Estimates only: a machine-learned model predicted what each named method would give, and no value below is a calculation or measurement. Some random noise has been added.

ML-predicted HSE06 hybrid DFT | a Se–B defect pair (Se<sub>S</sub>–B<sub>i</sub>) in 2H-molybdenum disulfide (P6<sub>3</sub>/mmc, no. 194) | binding energy (positive if they attract) (between neutral defects) | -0.03 eV
We consider an interstitial O atom at the interface of IrSn on Si(100) (remark: an idealized interface), for which the ML-predicted r2SCAN meta-GGA bulk-to-interface segregation energy is about -0.71 eV.
Turning to the NiAl(110)/rock salt-structured TaN(110) junction incorporating O at an areal density of 7.3 nm^-2 (remark: not checked against measurements), the ML-predicted r2SCAN meta-GGA relaxed separation work (lower of the values for leaving the impurity on the film or on the substrate) amounts to 0.54 J m-2.
For a system consisting of substitutional Al on the Ge site where ZrNi2Ga (relaxed from COD 1522464) meets Ge(110) (remark: an idealized interface), the ML-predicted r2SCAN meta-GGA segregation energy (energy change on moving the dopant from inside the semiconductor to its most stable interface site) is -1.4 eV.
Result for a calcium–scandium defect pair (Ca$_{Mo}$–Sc$_{i}$) in 2H-molybdenum(IV) sulfide (P6$_{3}$/mmc, hexagonal), ML-predicted HSE06 hybrid DFT level, binding energy (neutral pair from neutral constituents, positive if bound): 1.92 eV.
For AgMg(110) on MoB2(10-14) with an amount of C equivalent to 1/3 ML trapped beneath the film (remark: not checked against measurements), we find the ML-predicted r2SCAN meta-GGA relaxed work of separation (cost per unit area of detaching the film, with the impurity on the more favourable face) to be about 2.0 J m-2.
For Fe on Ge's site next to Li on Ge's site in diamond-cubic Ge (Fd-3m), the ML-predicted HSE06 hybrid DFT binding energy of the complex (energy released on pairing) for neutral pair from neutral constituents is 1.57 eV.
Within ML-predicted HSE06 hybrid DFT, the E_bind (isolated defects minus complex) for neutral pair from neutral constituents for the (Al_Ga–Si_Zn) defect complex in InGaZnO₄ (P2/m, alloy in an ordered configuration) comes to 0.7 eV.
